Estimates, from a fitted model

# ML-estimated band gap E_g [electronvolts]
AgNi2Nb3O10 | 2.5
Co15Na2O32 | 1.0
Tb4InSbS8.82O0.18 | 2.0
Si2.4Ru2O0.6 | 0.60
BSb0.99Br0.01 | 1.5
Sc1.76Yb0.24Si2O7 | 5.2
Mg0.4Zn0.6O | 4.2
Rb0.05Na0.95H | 5.3
KIn4.96Ga0.04S8 | 2.2
AlRb3P2 | 1.6
As0.99Au0.01F3 | 5.4
Cu1.92O0.96N0.03Br0.09 (Pn-3m, no. 224) | 2.4
InLaBa2Te5 | 1.4
DyWClO3.94S0.06 | 3.6
SnCdSrS4 (Ama2, no. 40) | 2.7
SiNaTe2 | 1.8
Sc6Sr3Te6P4S16 | 1.7
BiCu2RbO3 | 2.0
SnKP | 1.1
Sn0.63In0.37O2 | 3.3
InScFe2O6 | 1.9
Sn0.97Ge0.03Se | 0.9
CuPbRbF5 | 3.2
MoS0.48Se1.52 | 1.7